Machine-learning estimates, not calculations

formula & symmetry & system & theory & remark & result \\
\hline
monoclinic hafnium oxide & - & sodium at an interstitial site neighboring nitrogen at an interstitial site & ML-predicted HSE06 & shallow levels aren't counted & transition level ε(0/2+) measured from the VBM 2.26 eV \\
scandium oxide (Sc$_{2}$O$_{3}$) & Ia-3 & sulfur–vacancy pair moving on the oxygen sublattice, bixbyite, q = +2 & estimated r2SCAN & - & migration barrier 1.8 eV \\
aluminum arsenide (AlAs) & - & aluminum-site tantalum neighboring aluminum-site calcium & ML-estimated HSE06 & - & pair binding energy ((Ca$_{\mathrm{Al}}$–Ta$_{\mathrm{Al}}$)′ from Ca$_{\mathrm{Al}}$′ + Ta$_{\mathrm{Al}}^{×}$, energy released on pairing) 0.12 eV \\
h-BN & P63/mmc & Ga on B's site next to Li on B's site & ML-estimated HSE06 & shallow levels aren't counted & transition level ε(−/0) measured from the VBM 2.27 eV \\
cuprous oxide (Cu$_{2}$O) & Pn-3m & copper-site lutetium neighboring oxygen-site bromine & surrogate HSE06 & shallow levels aren't counted & transition level ε(0/+) measured from the VBM 1.69 eV \\
silicon carbide (SiC) & F-43m & cobalt hopping between interstitial positions, 3C, q = +1 & estimated r2SCAN & - & migration barrier 2.46 eV \\
GaAs & F-43m & Ta migration by the interstitial mechanism, zinc-blende, charge 0 & estimated r2SCAN & - & migration barrier 1.63 eV \\
InGaAs2 & P-4m2 & Pd migration by the interstitial mechanism, ordered zinc-blende, charge +1 & estimated r2SCAN & - & migration barrier 0.28 eV \\